{"formula": "NiAl(110)/corundum-structured In₂O₃(011̄2)", "xc": "ML-r2SCAN+rVV10", "remark": "this method failed a lab check", "work of separation [J/m²]": 1.99}
{"formula": "TiW(100) [bcc (100)] on CdSnP₂(110)", "xc": "ML-r2SCAN+rVV10 with HSE06 band edges", "remark": "this method failed a lab check", "electron barrier [eV]": 0.43}
{"formula": "bilayer Zn₃In₂S₆", "xc": "ML-r2SCAN+rVV10", "remark": "this method failed a lab check", "work of separation [J/m²]": 0.501}
{"formula": "Sr₃Cu₄As₄", "sg": "P3̄m1", "case": "(0001) surface", "xc": "ML-r²SCAN", "work function [eV]": 3.87}
{"formula": "Cu₂CdGeTe₄", "sg": "I4̄", "case": "copper vacancy hopping, path: the easiest", "xc": "ML-r2SCAN+rVV10 on a learned potential's paths", "migration barrier [eV]": 0.91}
{"formula": "YAlC₂", "sg": "I4̄2d", "xc": "ML-r²SCAN", "formation energy [eV/atom]": -0.21}
{"formula": "potassium tetrathionate", "sg": "Cc", "case": "nitrogen atom occupying an oxygen lattice site", "xc": "ML-HSE06", "remark": "further charges may be stable", "transition level above valence band (0/-1) [eV]": 2.20}
{"formula": "Cu4OF7", "sg": "Cm", "xc": "ML-r2SCAN+U", "hole mass [m_e]": 9.2}
{"formula": "In(001) on NbFeSb(110)", "xc": "ML-r2SCAN+rVV10 with HSE06 band edges", "remark": "this method failed a lab check", "electron barrier [eV]": 0.52}
{"formula": "Sr₂Ta₂O₇(010) covered by Na₂PtO₂(001)", "xc": "ML-r2SCAN+rVV10 with HSE06 band edges", "valence offset (film less substrate) [eV]": 3.04}
{"formula": "InGa₂Sb₃", "sg": "Cmc2₁", "case": "(010) surface", "xc": "an ML model of the study of adsorption in HSE06 (starting from r2SCAN's structures)", "adsorption energy of S by HSE06 [eV]": 0.08}
{"formula": "GaSeI", "sg": "P3m1", "xc": "ML-HSE06+D3", "predicted band gap [eV]": 1.70}